Machine-learning estimates for possibly hypothetical materials (not calculations)

ML-r²SCAN predicts that ScTi2GaC (space group P-4m2, #115) has a room-temperature resistivity of 37.9 μΩ·cm.
ML-r2SCAN+rVV10 with HSE06 band edges predicts that 1L-Bi2Se3/Ti(10-11) (remark: this method failed a lab check) has an electron barrier height of -0.48 eV.
ML-HSE06 with spin–orbit coupling gives the interface of InP with Si1−xGex (x = 0.1875), (001) orientation, at the in-plane lattice constant of Si0.75Ge0.25 (remark: this method failed a lab check) a CBO (Si0.8125Ge0.1875 − InP) of -0.14 eV.
ML-r²SCAN predicts that the TaWOsB (010) surface (space group Cmc21, #36) has a surface energy σ of 3.16 J/m2.